Rough figures, taken from calculations and perturbed at random

approximate HSE06 run on rock-salt MgO, Sc on the Mg sublattice directly beside Sc on the Mg sublattice finished: +2/+1 thermodynamic level below the CBM = 1.36 eV
approximate HSE06 run on monoclinic ZrO2 (P21/c), complex of Cl replacing an O atom and interstitial F finished: transition level below conduction band (+2/0) = 3.68 eV
approximate HSE06 run on polar orthorhombic HfO2, 1NN complex of substitutional Zr on the Hf site with Ti occupying one Hf site finished: energy of the +2/+1 transition below the conduction band bottom = 5.76 eV
approximate HSE06 run on Hf0.5Zr0.5O2 in hafnia's polar orthorhombic form, with Hf and Zr in alternate (001) planes, Mg on Hf's site next to N on O's site (remark: the host may rearrange around Mg_Hf–N_O(0)) finished: E_C − ε(+2/0) = 2.97 eV
approximate HSE06 run on HfSiO4 (I41/amd), titanium atom occupying a hafnium site beside substitutional aluminum on the silicon sublattice finished: +1/0 level below the conduction band minimum = 7.01 eV
approximate HSE06 run on c-BN, Be on B's site next to C on N's site finished: distance of the -1/-2 level below the conduction band = 2.42 eV
approximate HSE06 run on 4H-SiC, complex of substitutional Al on the Si site and a vacancy on the C sublattice at nearest-neighbour separation finished: charge transition level (+1/0) below the conduction band minimum = 1.22 eV
approximate HSE06 run on α-Al2O3, complex of Hf replacing an Al atom and Y replacing an Al atom (remark: some electrons of Hf_Al–Y_Al(-2) may be the host's own; some electrons of Hf_Al–Y_Al(-3) may be the host's own) finished: transition level below conduction band (-2/-3) = 0.31 eV
approximate HSE06 run on zinc-blende CdTe, P substituting for Te as a nearest neighbour of substitutional As on the Te site (remark: a lower state of As_Te–P_Te(+1) may be missing) finished: transition level below conduction band (+2/+1) = 0.8 eV
approximate HSE06 run on wurtzite ZnO, first-neighbour pair formed by Na on the Zn sublattice and the Ag-on-Zn substitution finished: transition level below conduction band (-1/-2) = 0.52 eV
approximate HSE06 run on zinc-blende GaSb, vacancy of Sb next to interstitial H (remark: v_Sb–H_i(-1) can rearrange into a lower defect; v_Sb–H_i can rearrange into a lower defect) finished: charge transition level (0/-1) below the conduction band minimum = 0.43 eV
approximate HSE06 run on beta-Ga2O3 (C2/m), Hf_Ga-V_O complex (remark: Hf_Ga–v_O(+3) has rearranged away from the named sites) finished: distance of the +3/+1 level below the conduction band = 1.73 eV